ML estimates (not simulated directly).

Calculations on monoclinic C₁₀H₁₁CoBrO₈ (P2₁, monoclinic) with ML-r2SCAN+rVV10 yield an average electron effective mass of 17.5 m0.
Calculations on non-crystalline Si₁₅Sn₁₀.₈Ga₉.₁O₆₅.₂ with ML-r2SCAN+rVV10 (remark: a learned potential made the glass) yield a density of 4.19 g/cm³.
Calculations on Ca(001) on TiO2-ended SrTiO3(001) (cubic perovskite structure) with ML-r2SCAN+rVV10 with HSE06 band edges yield a ΦBn of -0.18 eV.
Calculations on Ta₂Si/AlP(001) with ML-r2SCAN yield an interfacial energy γ of 1.40 J m⁻².
Calculations on Geᵢ in orthorhombic Ba₂Ge (Pnma, orthorhombic) with ML-DD-RSH-CAM (remark: further charges may be stable) yield a trap level Et − Ev (+1/0) of 0.16 eV.
With ML-RPBE, we obtain for the (10-11) surface of Zr8C5N3 (R-3m) a DFT-RPBE adsorption energy E_ads of N of -0.42 eV.
Calculations on the (310) surface of Ca2Er3ZnP3S2O (C2/c) with ML-RPBE yield a DFT-RPBE adsorption energy E_ads of Cl of -1.26 eV.
Calculations on orthorhombic MgO₄SnW (Imma, orthorhombic) with ML-r2SCAN+U (remark: without LO-TO splitting) yield a highest-frequency Γ mode without LO–TO splitting of 685 cm⁻¹.
With ML-r2SCAN with hybrid band edges, we obtain for the monolayer WSe₂–amorphous Sc₀.₆Al₀.₄O₁.₅ interface (remark: a learned potential made the glass; this method failed a lab check) a conduction band offset ΔEc (positive if lower in the semiconductor) of 1.91 eV.
With ML-r2SCAN+rVV10, we obtain for amorphous Al43Sr42Hf15 oxide (remark: a learned potential made the glass) an energy of formation from the elements of -3.35 eV per atom.
Calculations on IrGe/α-Ga₂O₃(0001) with ML-r2SCAN with HSE06 band edges (remark: this method failed a lab check) yield a ΦBn of 1.23 eV.
With ML-r2SCAN+U, we obtain for triclinic Li₃O₂₈P₈Pt₆Sn₂ (P1̄, triclinic) a modulus of rigidity (G) of 29.2 GPa.
Calculations on the monolayer GaSe/Au(110) interface with ML-r2SCAN+rVV10 yield a Wad (unrelaxed) of 0.59 J m⁻².
With ML-r2SCAN, we obtain for the cubic Co₃Si (221) surface (Pm3̄n, cubic) a γ_surf of 2.15 J m⁻².
Calculations on orthorhombic BeMnP (Pnma, orthorhombic) with ML-r2SCAN yield a predicted electronic band gap of 0.00 eV.
Calculations on double-layer Cd(OH)₂ with ML-r2SCAN+rVV10 (remark: this method failed a lab check) yield a separation work of 0.549 J m⁻².
With ML-r2SCAN+rVV10 with HSE06 band edges, we obtain for the BaO(110)–Sb(0001) interface a ΦBn of 0.87 eV.
Calculations on Pd_Bi in monoclinic B₄BaBi₂O₁₀ (P2₁/c, monoclinic) with ML-HSE06 (remark: further charges may be stable) yield a trap level Et − Ev (+1/0) of 0.69 eV.
Calculations on orthorhombic RuV₁₄W (Cmmm, orthorhombic) with ML-r2SCAN yield an average linear thermal expansion coefficient at 300 K of 7.5 10⁻⁶/K.
With ML-r2SCAN+rVV10, we obtain for monoclinic BaInTe₃Y (P2₁/m, monoclinic) an average electron effective mass of 0.47 m0.
Calculations on La2In2Si (Cmcm) with ML-r2SCAN yield a bulk modulus K of 59 GPa.
Calculations on orthorhombic Ga₃₅Ge₆Zn₄ (Pmma, orthorhombic) with ML-r2SCAN yield a predicted electronic band gap of 0.00 eV.
Calculations on the monolayer WSi₂N₄/ZrSiS interface with ML-r2SCAN+rVV10 with HSE06 band edges (remark: this method failed a lab check) yield a ΦBn of 1.91 eV.
With ML-DD-RSH-CAM with spin-orbit coupling, we obtain for orthorhombic F₇GeLaSn (Pnma, orthorhombic) a predicted electronic band gap of 7.09 eV.